# Estimates from a network trained on simulations for materials that may not exist (not first-principles results)

## Sc₅MgZn₃ (P6₃/mcm), (10-12)-oriented surface
ML-GGA-PBEsol results
γ_surf: 1.39 J/m²

## Y₃Al₂Ag₂Ir₂ (I2₁2₁2₁), (0 1 3)-oriented surface
ML-r²SCAN results
γ_surf: 1.34 J/m²

## CdZnSnAs₂Te (P3m1), (01-12)-oriented surface
ML-r2SCAN+rVV10 results
γ_surf: 0.54 J/m²

## Hf₂ZrMn (P4/mmm), (1 0 4)-oriented surface
ML-r²SCAN results
γ_surf: 1.76 J/m²